Estimated by a model fitted to DFT

Within surrogate hybrid DFT (HSE06), a P_{Ge}-Ti_{Ge} pair in alpha-quartz GeO2 is found to have an association energy (neutral defects, positive if bound) of 0.27 eV.